Estimates for ideal, clean interfaces

With ML-r²SCAN+rVV10, we obtain for hexagonal NbB<sub>2</sub> (0001)/cubic SrCl<sub>2</sub> (111) (remark: this method failed a lab check: work of separation) an ideal work of separation (W<sub>sep</sub>) of 0.69 J/m2.
With ML-r²SCAN+rVV10, we obtain for Fm-3m Al(111) on Fm-3m BaS(100) (remark: this method failed a lab check: work of separation) an ideal work of separation (W<sub>sep</sub>) of 0.63 J/m2.
With ML-r²SCAN+rVV10, we obtain for cubic RuAl (110)/monoclinic Ni<sub>3</sub>Sn<sub>4</sub> (100) an ideal work of separation (W<sub>sep</sub>) of 3.21 J/m2.
Calculations on chalcopyrite CuAlTe<sub>2</sub> (103)/rhombohedral NaScO<sub>2</sub> (0001) with ML-r²SCAN+rVV10 yield an ideal work of separation (W<sub>sep</sub>) of 0.56 J/m2.